Properties predicted by machine learning for known or invented materials:

Calculations on Ca₂Sr₃Ge₂N₆ in P4/mnc with ML-DFT-r2SCAN yield a Debye temperature θ_D of 407 K. Calculations on CuLa₃O₅ in P1̄ with ML-DFT-r2SCAN yield a highest infrared-active longitudinal optical mode frequency of 638 cm-1.